* NdOCl in P4/nmm, (101) surface, from the bulk band edges: ML-r²SCAN (remark: 4f levels left out) valence band maximum below the vacuum level 6.9 eV
* BaTiOF4 in Pbcm, no. 57, (001) facet, from the bulk band edges: ML-r²SCAN valence band maximum below the vacuum level 7.4 eV
* CuSnO3 in R-3, no. 148, (10-14) facet, from the bulk band edges: ML-HSE06 valence band maximum below the vacuum level 7.9 eV
* TlNbI6 in R3, no. 146, (11-23) facet, from the bulk band edges: ML-r²SCAN+rVV10 valence band maximum below the vacuum level 6.2 eV
* Ba3Ti2Al6O16 in P-1, no. 2, (011) facet, from the bulk band edges: ML-r²SCAN valence band maximum below the vacuum level 6.6 eV
* CsRb5H6 in C2/m, no. 12, (001) facet, from the bulk band edges: ML-r²SCAN valence band maximum below the vacuum level 3.2 eV
* K2NaAlAs2 in Ibam, no. 72, (011) facet, from the bulk band edges: ML-r²SCAN+rVV10 valence band maximum below the vacuum level 3.6 eV
* Ca3Ge2O7 in I4/mmm, no. 139, (001) facet, from the bulk band edges: ML-HSE06 valence band maximum below the vacuum level 5.4 eV
* MgSc2HfTe6 in P-31c, no. 163, (0001) facet, from the bulk band edges: ML-r²SCAN valence band maximum below the vacuum level 4.9 eV
* MgNi2Ge2O8 in P2_1/m, no. 11, (010) facet, from the bulk band edges: ML-r²SCAN valence band maximum below the vacuum level 6.7 eV
* CaCd2As2 in R-3m, no. 166, (01-11) facet, from the bulk band edges: ML-HSE06 valence band maximum below the vacuum level 4.1 eV
* K2CoSe2 in Ibam, no. 72, (010) facet, from the bulk band edges: ML-r²SCAN+rVV10 valence band maximum below the vacuum level 3.4 eV
* Ba2UO5 in P2_12_12, no. 18, (001) facet, from the bulk band edges: ML-r²SCAN+U valence band maximum below the vacuum level 4.1 eV
* Sr2NdAlO6 in I4/m, no. 87, (101) facet, from the bulk band edges: ML-r²SCAN (remark: 4f levels left out) valence band maximum below the vacuum level 4.0 eV
* La4N2Te3 in P41, (110) surface, from the bulk band edges: ML-HSE06 valence band maximum below the vacuum level 4.9 eV
* BaAl2Sb2O7 in R32, no. 155, (0001) facet, from the bulk band edges: ML-r²SCAN+rVV10 valence band maximum below the vacuum level 4.9 eV